Values estimated by a neural network for known or invented materials (not calculations).

compound	symmetry	theory	minimum lattice thermal conductivity κ_min [W/m·K]
triclinic NiTiB2O6	No. 2	ML-r2SCAN+U	2.40